According to ML-r2SCAN meta-GGA, a-Si0.73La0.16Mg0.11O1.81 (remark: a learned potential made the glass) has a form. energy of -3.05 eV/atom.

According to ML-r2SCAN with HSE06 band edges, a Li contact on AlN (0001) (remark: this method failed a lab check) has a Φ_Bn of 1.92 eV.

At the ML-r2SCAN meta-GGA level, rhombohedral GaAu6(10-14) (No. 148) shows a surface energy σ of 0.83 J m⁻².

According to ML-r2SCAN+rVV10, monolayer PdSe2 on Al(111) has an unrelaxed work of separation W_sep of 2.28 J m⁻².